crystal  symmetry  theory  result
Be2Ga2MgN4  P-3m1  ML-r2SCAN  hole eff. mass 1.45 m0
CsCoPO4  C2/m  ML-r2SCAN+U  hole eff. mass 14.1 m0
SrAg2O4  I41/a  ML-r2SCAN  hole eff. mass 6.2 m0
Mn2H28C15N5O24  P-1  ML-r2SCAN+U  hole eff. mass 15.5 m0
BaPbYBiO6  P-4n2  ML-r2SCAN  hole eff. mass 0.95 m0
zirconium dicarbonate  Pbcn  ML-r2SCAN+rVV10  hole eff. mass 4.0 m0
AlGaSe4Sr  P21/m  ML-r2SCAN+rVV10  hole eff. mass 0.71 m0
La3NiTiTe7  P63  ML-r2SCAN+rVV10  hole eff. mass 1.85 m0
As2F8Sr  C2/m  ML-r2SCAN+U+rVV10  hole eff. mass 3.6 m0
Cs2IrF5·H2O  Pnma  ML-r2SCAN  hole eff. mass 35 m0
IO(AsO4)  C2/c  ML-r2SCAN  hole eff. mass 2.19 m0
C9H9NNaO7PS  P-1  ML-r2SCAN+rVV10  hole eff. mass 9.8 m0
CuS2Sc  P-4  ML-r2SCAN  hole eff. mass 1.69 m0
Ga2Li2STe3  C2  ML-HSE06 with spin-orbit coupling where it matters, averaged at 300 K, over all directions  direction-averaged hole mass from HSE06 0.53 m0
Ba5Ho8Mn4O21  I4/m  ML-r2SCAN+U  hole eff. mass 24.6 m0
Cu4MoO8Sr3  Pmc21  ML-r2SCAN  hole eff. mass 3.08 m0